1. Si0.51Hf0.49O2 glass: ML-r2SCAN+rVV10 (remark: a learned potential made the glass) mass density ρ_m 5.47 g/cm^3
2. amorphous Fe52B21W13Zr14: ML-r2SCAN (remark: a learned potential made the glass) mass density ρ_m 9.02 g/cm^3